% Ag3SBr0.54F0.46: ML-estimated band gap = 1.24 electron volts
It is known that SrMgTe4Ge (space group Ama2) has an ML-estimated bandgap of 1.0 electron volts.
The reference value for the ML-estimated fundamental band gap of MgZn2Sb2 (space group P-3m1) is 0.06 electron volts.
OK so LiVS3 [Pnma] has an ML-estimated band gap of 1.1 eV.
ML-estimated forbidden gap (KYSiS4): 4.1 eV
Here, Sr3Sn4Hg3Se13 has an ML-estimated forbidden gap of 2.1 electron volts.
In Co0.06Sn0.94O2 the ML-estimated band gap is 3.50 eV at room temperature.
The room-temperature ML-estimated fundamental gap of Ag2Ti3Ga2O10 is 3.00 eV.
Recall that the ML-estimated fundamental gap of As2BiCl10SN3 is 2.8 eV.
So the ML-estimated bandgap of CdSe0.9S0.1 is 1.86 eV.
For comparison, Na1.9Li0.1OsO4 has an ML-estimated band gap of 0.81 eV.
yeah Se2C has an ML-estimated band gap energy of 2.8 eV
MgS2O5 is characterized by an ML-estimated band gap of 4.89 electron volts.
We note that AsPS has an ML-estimated energy gap of 2.86 eV.
Sr3Al2P4, ML-estimated bandgap: 2.1 electronvolts (RT)
The ML-estimated band gap of CsTb9(Sr2S9)2 is roughly 2.65 electronvolts.